These calculated values have been blurred a little, so none is exact

HfZrO4 in Pc, As interstitial in charge state +5, ordered ferroelectric by approximate HSE06 → hopping barrier for long-range diffusion (along [1 0 0]) 3.21 eV
polar orthorhombic HfO2 in Pca21, complex of H at an interstitial site and one La atom in place of a host Hf atom at nearest-neighbour separation by approximate HSE06 → thermodynamic charge transition level (0/-2) from the valence band 3.99 eV